Approximate values from a learned model for real and hypothetical materials

| Crystal | Functional | Remark | Energy per unit area required to separate the layers [J/m^2] |
|---|---|---|---|
| bilayer FeBr2 | ML-r2SCAN+rVV10 | this method failed a lab check | 0.21 |